Machine-learning estimates, not calculations

ScNi2(100)/Cs2HgO2(001) by ML-estimated r2SCAN+rVV10 (remark: this method failed a lab check: work of separation) => work of separation 1.21 J/m²
Ta2C(0001)/YB6(110) by ML-estimated r2SCAN+rVV10 => work of separation 4.29 J/m²
Fm-3m Pd(110) on P63/mmc Nb2AlC(10-10) by ML-estimated r2SCAN+rVV10 => work of separation 3.71 J/m²
TaP(001)/Fe2B(001) by ML-estimated r2SCAN+rVV10 => work of separation 5.24 J/m²
Fm-3m Co2FeSi(111) on Pm-3m LaSn3(111) by ML-estimated r2SCAN+rVV10 => work of separation 3.03 J/m²
CsPbF3(110)/InSb(110) by ML-estimated r2SCAN+rVV10 => work of separation 0.64 J/m²
Cd(0001) on a Sc2O3(110) substrate by ML-estimated r2SCAN+rVV10 (remark: this method failed a lab check: a work of adhesion's change between two substrates) => work of separation 0.67 J/m²
NbC(100)/Ba2ZrO4(001) by ML-estimated r2SCAN+rVV10 (remark: this method failed a lab check: work of separation) => work of separation 0.75 J/m²
P4132 Mo3Al2C(100) on Pnma Nb2C(100) by ML-estimated r2SCAN+rVV10 => work of separation 4.78 J/m²
Na2HgO2(110)/BeF2(10-11) by ML-estimated r2SCAN+rVV10 => work of separation 1.41 J/m²
Cmcm CaSO4(001) on C2/c Ta2O5(100) by ML-estimated r2SCAN+rVV10 => work of separation 0.56 J/m²
MoN(10-10)/LiPd(10-10) by ML-estimated r2SCAN+rVV10 => work of separation 2.76 J/m²